Task: estimate the ML-r²SCAN+rVV10 result for Cr(110) bonded to B-terminated MgB2(0001) (remark: this method failed a lab check).
Answer: work of separation (WoS) 5.83 J m-2

Q: What does ML-r²SCAN+rVV10 give for Pb(111) bonded to HfSiO4(101) (remark: this method failed a lab check)?
A: The work of separation (WoS) is 0.67 J m-2.

Q: What does ML-r²SCAN+rVV10 give for Rh(001) bonded to CoSi(110) (remark: this method failed a lab check)?
A: The work of separation (WoS) is 4.61 J m-2.

Task: estimate the ML-r²SCAN+rVV10 result for Rh(111) bonded to ZrSi(111) (remark: this method failed a lab check).
Answer: work of separation (WoS) 4.69 J m-2

Q: What does ML-r²SCAN+rVV10 give for AgMg(110) bonded to 4H-type SiC(10−10) (remark: this method failed a lab check)?
A: The work of separation (WoS) is 2.34 J m-2.

Task: estimate the ML-r²SCAN+rVV10 result for K(110) bonded to AlF3(01−12) (remark: this method failed a lab check).
Answer: work of separation (WoS) 0.70 J m-2

Task: estimate the ML-r²SCAN+rVV10 result for CuPd(110) bonded to ZnF2(110) (remark: this method failed a lab check).
Answer: work of separation (WoS) 0.74 J m-2

Task: estimate the ML-r²SCAN+rVV10 result for Zn(0001) bonded to La2SiO5(−101) (remark: this method failed a lab check).
Answer: work of separation (WoS) 0.70 J m-2

Task: estimate the ML-r²SCAN+rVV10 result for Cu(111) on Ti-ended Ti3SiC2(0001) (312 MAX structure) (remark: this method failed a lab check).
Answer: work of separation (WoS) 4.22 J m-2

Q: What does ML-r²SCAN+rVV10 give for Rh(111) on Ti-ended Ti3SiC2(0001) (312 MAX structure) (remark: this method failed a lab check)?
A: The work of separation (WoS) is 6.13 J m-2.

Q: What does ML-r²SCAN+rVV10 give for Pt(111) on Mo2N(100) (anti-anatase structure) (remark: this method failed a lab check)?
A: The work of separation (WoS) is 4.07 J m-2.

Task: estimate the ML-r²SCAN+rVV10 result for Os(0001) on TiO2(001) (brookite structure) (remark: this method failed a lab check).
Answer: work of separation (WoS) 1.46 J m-2

Q: What does ML-r²SCAN+rVV10 give for Re(0001) bonded to PbF2(111) (remark: this method failed a lab check)?
A: The work of separation (WoS) is 0.89 J m-2.

Task: estimate the ML-r²SCAN+rVV10 result for Bi(0001) bonded to Ti-terminated Ti2SnC(0001) (remark: this method failed a lab check).
Answer: work of separation (WoS) 1.96 J m-2

Task: estimate the ML-r²SCAN+rVV10 result for Nb(110) bonded to W2C(101) (remark: this method failed a lab check).
Answer: work of separation (WoS) 4.81 J m-2

Q: What does ML-r²SCAN+rVV10 give for Ir(001) bonded to ScN(001) (remark: this method failed a lab check)?
A: The work of separation (WoS) is 2.48 J m-2.